Crystal & Theory & Remark & Electron barrier [eV] \\
\hline
Pm-3m ZrIr3(100) on P21/c HfO2(10-1) & ML-r2SCAN+rVV10 with HSE06 band edges & this method failed a lab check & 2.0 \\